Machine-learning estimates, not calculations

Crystal; Method; Remark; Ideal work of separation [J/m^2]
Cu3Au-type PaIr₃(100)/cubic LiCl(100); surrogate r2SCAN+rVV10; this method failed a lab check: work of separation; 0.65
trigonal MgO₂H₂(0001)/trigonal CaMg₂Sb₂(0001); surrogate r2SCAN+rVV10; -; 0.6
P6/mmm YGa2(11-20) on P4/nmm CuMnAs(100); surrogate r2SCAN+rVV10; -; 2.1
tetragonal GeO₂(100)/L-Mg₂NF(001); surrogate r2SCAN+rVV10; -; 1.06
hexagonal NbB₂(101̄1)/rhombohedral MgCO₃(101̄4); surrogate r2SCAN+rVV10; this method failed a lab check: work of separation; 0.49
orthorhombic ZrPtGe(100)/CsCl-type NdCd(100); surrogate r2SCAN+rVV10; -; 3.59
rhombohedral MoB₂(101̄1)/cubic TiC(100); surrogate r2SCAN+rVV10; -; 4.17
F-43m GaN(110) on F-43m ScPtSb(110); surrogate r2SCAN+rVV10; -; 2.04
α-Pt₂Si(101)/L12 ThRh₃(100); surrogate r2SCAN+rVV10; -; 3.76
tetragonal Mn₂Au(110)/bcc K(110); surrogate r2SCAN+rVV10; -; 0.88
F-43m GaP(100) on P63/mmc MoS2(0001); surrogate r2SCAN+rVV10; -; 0.3
L21 Co₂FeAl(110)/hexagonal Pr(0001); surrogate r2SCAN+rVV10; -; 3.05